- NiCo2Te4 [Fd-3m], (111)-oriented surface: ML-DFT (r2SCAN) surface energy per unit area 0.65 J m-2